Machine-learning estimates, not calculations

With ML-predicted HSE06, we obtain for a Mn interstitial beside a V_Si vacancy in 3C-SiC [F-43m] an energy gain upon v_Si(0) + Mn_i(+1) → v_Si–Mn_i(+1) of 3.94 eV.

With ML-estimated HSE06, we obtain for substitutional silicon on the hafnium sublattice beside substitutional lithium on the hafnium sublattice in polar orthorhombic HfO2 a binding energy (positive if they attract) (Fermi level at mid-gap) of 0.85 eV.